Estimates for ideal, clean interfaces

According to ML-predicted r2SCAN+rVV10, Pbcn Mo2C(111) on I41/a CaMoO4(101) (remark: this method failed a lab check: work of separation) has a work of separation per unit area of 1.64 J m⁻².
At the ML-predicted r2SCAN+rVV10 level, Bi(0001) on Ga(100) shows a work of separation per unit area of 0.64 J m⁻².